Values estimated by a neural network (not first-principles results).

With ML-r²SCAN, we obtain for the (010) face of Ag5Ba2Si4 (Fmmm) a vacuum work function of 3.16 eV.
Calculations on the (111) face of InAl4Lu (F-43m) with ML-r²SCAN yield a vacuum work function of 4.08 eV.
Calculations on the (010) face of AuMg6Ge2 (Immm) with ML-r²SCAN yield a vacuum work function of 3.67 eV.
With ML-r²SCAN, we obtain for the (111) face of Al3La4O10 (Pmn21) a vacuum work function of 2.67 eV.
With ML-r²SCAN, we obtain for the (110) face of Cu4Ni (I4/m) a vacuum work function of 4.47 eV.
With ML-r2SCAN+rVV10, we obtain for the (112) face of IrNi3Te8 (C2/m) a vacuum work function of 4.88 eV.
Calculations on the (011) face of Er5Si2Sb2 (Cmce) with ML-GGA-PBEsol yield a vacuum work function of 3.61 eV.
Calculations on the (111) face of Cu3Au-type InSc3 with ML-r²SCAN yield a vacuum work function of 3.81 eV.
Calculations on the (011) face of Al9Cu2Y3 (Immm) with ML-r²SCAN yield a vacuum work function of 4.06 eV.
With ML-r2SCAN+rVV10, we obtain for the (101) surface of La7Si9Ag2 (I4/mcm) a vacuum work function of 3.33 eV.
Calculations on the (01-12) face of Sc3IrMg2 (R-3m) with ML-GGA-PBEsol yield a vacuum work function of 3.25 eV.
Calculations on the (010) face of SnMgAs8 (C2221) with ML-r²SCAN yield a vacuum work function of 4.71 eV.
Calculations on the (10-11) face of Ir3Mg2Si (R-3m) with ML-r²SCAN yield a vacuum work function of 3.68 eV.
With ML-r²SCAN, we obtain for the (001) face of Fe6Pd2SrSi6 (I4/mmm) a vacuum work function of 2.07 eV.
Calculations on the (111) face of Tc2ScSi (Fm-3m) with ML-r²SCAN yield a vacuum work function of 3.39 eV.
With ML-r²SCAN, we obtain for the (010) face of IrZr (Cmcm) a vacuum work function of 3.88 eV.